# Properties predicted by machine learning for known or invented materials

Rh₃CoS₆ (space group P3̄m1) | ML-r2SCAN+U | μ_0M_s 0.012 T
Li₃SbS₃ (space group R3c) | ML-r2SCAN meta-GGA | m*_DOS,h 4.0 m_e
PtTeS (space group Pmn2₁) | ML-r2SCAN meta-GGA | ρ × λ (best axis) 43.2 ×10⁻¹⁶ Ω m²
SnPd₄Mg (space group P6/mmm) | ML-r2SCAN meta-GGA | magnetic moment per atom 0.000 μB per atom
Ga₂Se₅ (space group I4/m) | ML-r2SCAN+rVV10 | m*_DOS,h 2.68 m_e
Sc3TiPt2 (space group Pmc21) | ML-r2SCAN meta-GGA | cohesive energy per atom with spin-orbit coupling (SOC) 5.48 eV atom⁻¹
Sr4ZrCr3Cu8 (space group Cmm2) | ML-r2SCAN meta-GGA | spectral width of the indefinite-permittivity range 0.000 eV
In₀.₇₅Al₀.₂₅As/InAs₀.₆₂₅P₀.₃₇₅ heterojunction, strained to In₀.₇₅Al₀.₂₅As (001) | ML-HSE06 + spin-orbit coupling | estimated bandgap of In₀.₇₅Al₀.₂₅As 0.85 eV